Approximate values: calculated results with some random noise added.

The approximate HSE06 functional places the metastable transition level above valence band (0/-1) for a defect pair of a H interstitial defect and Hf at the Zr position (H_i–Hf_Zr) in monoclinic zirconia at about 2.8 eV.
In approximate r2SCAN, the metastable transition level above valence band (0/-1) associated with a defect pair of Sr at the Zr position and Ge at the Zr position (SrZr–GeZr) in monoclinic zirconia (P2_1/c) (remark: the host may rearrange around Ge_Zr–Sr_Zr(0)) is about 0.7 eV.
Within approximate r2SCAN, the metastable transition level above valence band (+5/+4) for a defect pair of Zr at the Hf position and S at the O position (ZrHf–SO) in m-hafnium oxide comes to about -0.46 eV.
The table lists the approximate HSE06 metastable transition level above valence band (+2/+1) for a defect pair of P at the N position and Be at the Ga position (PN–BeGa) in GaN (gallium nitride) (remark: Be_Ga–P_N can rearrange into a lower defect) as about -0.13 eV.
Checked the approximate r2SCAN metastable transition level above valence band (+8/+7) for a defect pair of W at the Hf position and S at the O position (WHf–SO) in monoclinic hafnium oxide (P2_1/c) (remark: S_O–W_Hf(+8) may not be converged; the host may rearrange around S_O–W_Hf(+8); a level of S_O–W_Hf may be missing) and got 0.10 eV.
The metastable transition level above valence band (+2/+1) that approximate r2SCAN assigns to a defect pair of an O self-interstitial and an O self-interstitial (O_i–O_i) in ordered Hf0.5Zr0.5O2 (Pc, alloy with ordered site occupancy) is 0.56 eV.
Next is a defect pair of a H interstitial defect and B at the Mg position (H_i–B_Mg) in MgO (magnesium oxide), where approximate r2SCAN puts the metastable transition level above valence band (+2/+1) at 3.28 eV.
For the metastable transition level above valence band (+2/+1) of Ge on Al's site next to a vacancy of O in alpha-Al2O3 (R-3c) (remark: Ge_Al–v_O can rearrange into a lower defect), approximate HSE06 yields about 2.2 eV.
